Formula & Symmetry & System & Functional & Remark & Result \\
\hline
AlF3 & R-3c & (11-20) surface, from the bulk band edges & ML-r2SCAN+U & - & ionization potential 11.64 eV \\
hexagonal Ti$_{3}$SbTl$_{2}$ & P6$_{3}$/mmc & (11$\bar{2}$2) facet & ML-DFT (r2SCAN) & - & vacuum work function 4.04 eV \\
MgCd2Te3 & Cc & Pt on Cd's site & ML-r2SCAN+rVV10 with HSE06 band edges & further charges may be stable & transition level ε(0/+) measured from the VBM 0.32 eV \\
orthorhombic hafnium silicide (HfSi) & Pnma & - & ML-DFT (r2SCAN) & - & direction-averaged coefficient of linear thermal expansion (CLTE) at 300 K 7.4 ppm/K \\
monoclinic NaMgAgGeSe$_{4}$ & P2$_{1}$/c & carriers: holes & ML-HSE06 with spin-orbit coupling where it matters, averaged at 300 K, over all directions & - & direction-averaged hole mass from HSE06 1.09 m₀ \\
monoclinic Fe$_{3}$Si$_{3}$Ni$_{8}$PdAu & Cm & - & ML-DFT (r2SCAN) & - & modulus of elasticity in shear 66 GPa \\
Ca3Al2O6 & I4/mmm & (103) surface, from the bulk band edges & ML-DFT (r2SCAN) & - & ionization potential 4.06 eV \\
F-43m CuBr(110) on Pbam PbZrO3(100) & - & - & ML-r2SCAN+rVV10 & this method failed a lab check & W$_{sep}$ 0.53 J m⁻² \\
trigonal barium magnesium arsenide (BaMg$_{2}$As$_{2}$) & P$\bar{3}$m1 & As vacancy (V$_\text{As}$) & ML-r2SCAN+rVV10 with HSE06 band edges & further charges may be stable & transition level ε(0/+) measured from the VBM 1.68 eV \\
melt-quenched amorphous Te-As (25 at.% As, balance Te) & - & - & ML-r2SCAN+D3 & a learned potential made the glass & estimated energy gap excluding band tails 0.90 eV \\
monoclinic calcium manganese bismuth oxide (Ca$_{6}$Mn$_{9}$Bi$_{16}$O$_{49}$) & C2/c & - & ML-DFT (r2SCAN) & - & formation energy per atom -1.84 eV atom⁻¹ \\
ZrSe$_{2}$(0001) covered by ε-GaSe(0001), coincidence cell 2 & - & - & ML-r2SCAN+rVV10 & this method failed a lab check & W$_{sep}$ 0.24 J m⁻² \\
SnSe(010) [Cmcm]/AlAs(111)A interface & - & - & ML-r2SCAN+rVV10 with HSE06 band edges & - & valence-band offset (SnSe minus AlAs) 0.33 eV \\
orthorhombic strontium platinum antimonide (Sr$_{3}$Pt$_{2}$Sb$_{3}$) & Cmcm & - & ML-r2SCAN+rVV10 & - & estimated bandgap 0.00 eV \\
orthorhombic SrTeO$_{4}$ & Pbcn & C atom occupying an O lattice site (C$_\text{O}$) & ML-hybrid DFT (HSE06) & further charges may be stable & acceptor ionization energy (-/0) 3.47 eV \\
4H-SiC(0001)/V$_{2}$AlC interface & - & - & ML-DFT (r2SCAN) & - & interface energy E$_{int}$ 0.49 J m⁻² \\